A machine-learned model estimated all of the following values to approximate the stated functional; they are not calculations or measurements. Some random noise has been added.

With exchange and correlation described by ML-predicted HSE06, the overall cluster binding energy (all species neutral, positive when more stable than the fully separated parts) for a cluster of three Te and one Se substituted next to a vacancy in elemental silicon (Si) is 10.7 eV.
Applied to a vacancy of As next to interstitial Ru in zinc-blende AlAs (F-43m), ML-predicted HSE06 gives the complex binding energy (positive = bound) for neutral pair from neutral constituents as 2.7 eV.
Checked the ML-predicted HSE06 binding energy (positive if they attract) (between neutral defects) for lanthanum substituting for indium adjacent to antimony substituting for oxygen (La_In–Sb_O) in bixbyite In2O3 and got -0.1 eV.
In ML-predicted r2SCAN, the energy of segregation (dopant at the optimal interface site minus dopant in the semiconductor) associated with the MoIr/SiGe(100) heterointerface hosting magnesium at a site normally held by Si (remark: an idealized interface) is -1.7 eV.
Method: ML-predicted HSE06; property: association energy (positive means attraction) for neutral pair from neutral constituents; structure: Sb on Ge's site next to interstitial Li in diamond-cubic Ge (Fd-3m); value: about 0.5 eV.
The ML-predicted r2SCAN data give the relaxed separation work for Co(0001)/N-terminated MoN(11-20) (δ-MoN structure) with an amount of chlorine equivalent to 0.43 ML between film and substrate (remark: not checked against measurements) as 0.3 J m-2.
Evaluating the pairing energy for neutral pair from neutral constituents (energy released on pairing) for a nickel–calcium defect pair (Ni(Ge)–Ca(Ge)) in zinc blende Si0.5Ge0.5 (compositionally ordered alloy) with ML-predicted HSE06 gives 1.3 eV.
